Neural-network predictions for possibly hypothetical materials (not calculations).

ML-r²SCAN+rVV10 with HSE06 band edges run on Rh(001)/CaTiO3(001) (orthorhombic perovskite structure) finished: electron barrier = 0.6 eV
ML-r²SCAN with HSE06 band edges run on GaN(0001)–TaC interface (remark: this method failed a lab check) finished: electron barrier = 1.1 eV
ML-r²SCAN run on Sr2LaPaAs4 (space group P2/m) finished: mean lattice thermal conductivity with one isotope of each element at 300 K by the Boltzmann equation in r2SCAN = 6 W/(m K)
ML-r²SCAN run on Ca6Hf2Zn3Au3N5 (space group C2/m) finished: shear modulus = 42 GPa
ML-r²SCAN run on glassy Si0.65Sc0.29Y0.06O1.33N0.33 (remark: a learned potential made the glass) finished: formation energy = -2.8 eV/atom
ML-r²SCAN with hybrid band edges run on a-Ge0.8Tm0.2O1.9/In2AsP gate stack (remark: a learned potential made the glass; this method failed a lab check; 4f levels left out) finished: electron barrier = 1.9 eV
ML-HSE06 on a learned potential's paths run on Rb7Ba4Er7SnS19 (space group R32), vacancy-mediated S self-diffusion, ion charge: -2, path: the easiest finished: migration barrier = 1.5 eV
ML-r²SCAN+rVV10 run on R-3m Bi2Se3(0001) on Pm-3m Fe4N(100) (remark: this method failed a lab check) finished: work of separation = 2.1 J/m²
ML-DD-RSH-CAM run on rhombohedral SmOF, N(O) defect (remark: further charges may be stable; 4f levels left out) finished: transition level above valence band (0/-1) = 3.6 eV
ML-r²SCAN run on BaInAsSe (space group R3m), neutral V(Se) defect, Se-rich conditions finished: formation energy = 3.5 eV
ML-r²SCAN+U run on Rb2Fe2ZrMo6O24 (space group P-1) (remark: without LO-TO splitting) finished: highest zone-center phonon frequency = 1002 cm-1
ML-r²SCAN+rVV10 run on glassy Te67Ga33 (remark: a learned potential made the glass) finished: formation energy = -0.2 eV/atom